Estimated by a model fitted to DFT

Calculations on the As vacancy in the first coordination shell of a single F atom replacing As in zinc-blende GaAs with surrogate HSE06 yield a binding energy (positive if they attract) (F_As(0) + v_As(+1) → F_As–v_As(+1)) of 1.25 eV.

Calculations on bismuth on the silicon site beside arsenic substituting for silicon in 3C-SiC with surrogate HSE06 yield a binding energy (Fermi level at the valence band's top) of -0.46 eV.

Calculations on Na on Hf's site next to a vacancy of Hf in monoclinic HfO2 with estimated HSE06 yield a binding energy for E_F pinned at the conduction band's bottom of -1.63 eV.

Calculations on the nearest-neighbour configuration of the P-on-Te substitution and interstitial F in zinc-blende CdTe with ML-estimated HSE06 yield a charge-conserving binding energy for P_Te(-1) + F_i(-1) → P_Te–F_i(-2) of -0.2 eV.